Estimates for ideal, clean interfaces

Compound	Theory	Remark	Work of separation W_sep [J/m²]
Fm-3m PbS(100) on P-3m1 Pr2O2S(0001)	surrogate r2SCAN+rVV10	-	0.52
Cu(111) deposited on scheelite-structured PbWO₄(001)	surrogate r2SCAN+rVV10	this method failed a lab check: a work of adhesion's change between two substrates	0.8
ZrB₁₂(100)/SiO₂(100) [I-42d] junction	surrogate r2SCAN+rVV10	this method failed a lab check: work of separation	1.99
FeNi(001)/Fe₃Al₂Si₄(010) junction	surrogate r2SCAN+rVV10	-	3.6
LuPO₄(110)/Ta₃N₅(110) junction	surrogate r2SCAN+rVV10	-	0.91
hexagonal NbN(10-10)/HfSiO₄(110) junction	surrogate r2SCAN+rVV10	this method failed a lab check: work of separation	1.37
HfW₂(111)/V₂GaC(0001) junction	surrogate r2SCAN+rVV10	-	5.69
ScPt(110)/LiOH(001) junction	surrogate r2SCAN+rVV10	this method failed a lab check: work of separation	0.85